Estimates, from a fitted model

Columns: ML-estimated Debye temperature θ_D [kelvin]; ML-estimated room-temperature thermal conductivity [W/(m K)]; ML-estimated volume per atom [Å³]
LuV6In6 is 338 3.7 18.20
CdSb4Te7 is 166 0.69 31.4
LaCaCoO4 is 450 2.9 12.48
SmSbPt is 254 2.6 23.9
Tm7InCo4Ge12 is 305 5.5 18.32
CaCsTiF7 is 291 1.3 16.22
P-62m CaCdAu is 193 39 23.2
NdZn2Sn is 282 18 21.7